amorphous Se₃₈Te₃₄Ge₂₈
functional: ML-DFT-r2SCAN
remark: a learned potential made the glass
DC dielectric constant: 14.3

amorphous Si₀.₄C₀.₃₂H₀.₂₈ (mass density 1.772 g cm⁻³)
functional: ML-DFT-r2SCAN
remark: a learned potential made the glass
DC dielectric constant: 6.58